Machine-learning estimates, not calculations

1. beta-silicon carbide, Ga–O complex (Ga_C–O_C): estimated HSE06 hybrid DFT binding energy of the complex (Ga_C× + O_C•• -> (Ga_C–O_C)••, positive = bound) 0.64 eV
2. hafnium silicate in I4₁/amd, Ag–N complex (Ag_Si–N_O): ML-predicted HSE06 hybrid DFT binding energy of the complex (Ag_Si× + N_O• -> (Ag_Si–N_O)•, positive = bound) 3.99 eV
3. α-quartz silica in P3₂21, Be–Be complex (Beᵢ–Beᵢ): surrogate HSE06 hybrid DFT binding energy of the complex (Beᵢ× + Beᵢ•• -> (Beᵢ–Beᵢ)••, positive = bound) 1.21 eV
4. anatase titanium dioxide in I4₁/amd, As–B complex (As_O–B_Ti): ML-predicted HSE06 hybrid DFT binding energy of the complex (Fermi energy at mid-gap, positive = bound) 2.83 eV
5. monoclinic HfO2 in P21/c, In on Hf's site next to La on Hf's site: ML-estimated HSE06 hybrid DFT binding energy of the complex (Fermi energy at the conduction band edge, positive = bound) -0.06 eV
6. β-gallium oxide in C2/m, Ag–Sr complex (Ag_Ga–Sr_Ga): surrogate HSE06 hybrid DFT binding energy of the complex (Fermi level at the host's own trapped hole's level, positive = bound) 0.31 eV
7. alpha-Al2O3 in R-3c, Sn on Al's site next to interstitial O: surrogate HSE06 hybrid DFT binding energy of the complex (Sn_Al• + Oᵢ• -> (Sn_Al–Oᵢ)••, positive = bound) -0.35 eV
8. ordered Hf₀.₅Zr₀.₅O₂ in Pc, Ta–Na complex (Ta_Hf–Naᵢ), ordered alloy: ML-predicted HSE06 hybrid DFT binding energy of the complex (Ta_Hf′′′ + Naᵢ• -> (Ta_Hf–Naᵢ)′′, positive = bound) 1.02 eV
9. beta-silicon nitride, Sn–vacancy complex (Sn_Si–V_Si): ML-predicted HSE06 hybrid DFT binding energy of the complex (Sn_Si× + V_Si× -> (Sn_Si–V_Si)×, positive = bound) 0.92 eV
10. bixbyite scandium oxide, Te–H complex (Te_O–Hᵢ): ML-estimated HSE06 hybrid DFT binding energy of the complex (Fermi energy at the conduction band edge, positive = bound) 0.17 eV
11. gallium phosphide, Na–H complex (Na_Ga–Hᵢ): surrogate HSE06 hybrid DFT binding energy of the complex (Fermi energy at the conduction band edge, positive = bound) -0.26 eV
12. bixbyite indium oxide in Ia-3, Si–Na complex (Si_In–Naᵢ): estimated HSE06 hybrid DFT binding energy of the complex (Fermi level at the host's own trapped hole's level, positive = bound) 0.08 eV
13. wurtzite beryllium oxide in P6₃mc, La–La complex (La_Be–La_Be): ML-predicted HSE06 hybrid DFT binding energy of the complex (neutral defects, positive = bound) 2.11 eV
14. wurtzite GaN in P63mc, Mg on Ga's site next to interstitial Cl: ML-estimated HSE06 hybrid DFT binding energy of the complex (Mg_Ga′ + Clᵢ• -> (Mg_Ga–Clᵢ)×, positive = bound) 1.13 eV
15. calcium fluoride in Fm-3m, N–Se complex (N_F–Se_F): surrogate HSE06 hybrid DFT binding energy of the complex (N_F′ + Se_F× -> (N_F–Se_F)′, positive = bound) 1.81 eV
16. zinc-blende ZnS in F-43m, interstitial Co next to interstitial F: ML-estimated HSE06 hybrid DFT binding energy of the complex (neutral defects, positive = bound) 3.35 eV
17. silicon, Ga–K complex (Ga_Si–Kᵢ): estimated HSE06 hybrid DFT binding energy of the complex (Ga_Si′ + Kᵢ• -> (Ga_Si–Kᵢ)×, positive = bound) 0.6 eV
18. magnesium oxide, Ca–Sc complex (Ca_Mg–Sc_Mg): ML-estimated HSE06 hybrid DFT binding energy of the complex (Fermi energy at the conduction band edge, positive = bound) 0.13 eV
19. germanium, Sb–K complex (Sb_Ge–Kᵢ): surrogate HSE06 hybrid DFT binding energy of the complex (Sb_Ge• + Kᵢ• -> (Sb_Ge–Kᵢ)••, positive = bound) -0.25 eV
20. gallium arsenide, Ge–O complex (Ge_Ga–O_As): surrogate HSE06 hybrid DFT binding energy of the complex (Ge_Ga• + O_As′ -> (Ge_Ga–O_As)×, positive = bound) 1 eV
21. monoclinic ZrO2 in P21/c, Ta on Zr's site next to W on Zr's site: ML-estimated HSE06 hybrid DFT binding energy of the complex (Ta_Zr• + W_Zr• -> (Ta_Zr–W_Zr)••, positive = bound) -0.08 eV
22. hexagonal lanthanum oxide, C–W complex (C_O–W_La): ML-estimated HSE06 hybrid DFT binding energy of the complex (neutral defects, positive = bound) 3.25 eV
23. zinc oxide, Nb–H complex (Nb_Zn–Hᵢ): ML-predicted HSE06 hybrid DFT binding energy of the complex (Nb_Zn•• + Hᵢ• -> (Nb_Zn–Hᵢ)•••, positive = bound) -0.9 eV
24. zinc-blende SiGe in F-43m, S on Ge's site next to interstitial Cr, an ordered alloy: estimated HSE06 hybrid DFT binding energy of the complex (S_Ge• + Crᵢ• -> (S_Ge–Crᵢ)••, positive = bound) 0.7 eV